Surrogate-model predictions

Au(001) on YTaO4(010) (M′-fergusonite structure)
functional: ML-predicted r2SCAN+rVV10
remark: this method failed a lab check: a work of adhesion's change between two substrates
work of separation: 0.61 J/m²

interface between TiAl(101) and Ta-terminated ε-Fe2N-type Ta2N(0001)
functional: ML-predicted r2SCAN+rVV10
remark: this method has passed no lab check, and failed one on pairs that react
work of separation: 4.79 J/m²

orthorhombic Hf3AlN(001)/tetragonal YSi2(001)
functional: ML-predicted r2SCAN+rVV10
work of separation: 3.03 J/m²

cubic Ni3Si(100)/cubic K2SnCl6(110)
functional: ML-predicted r2SCAN+rVV10
remark: this method failed a lab check: work of separation
work of separation: 1.29 J/m²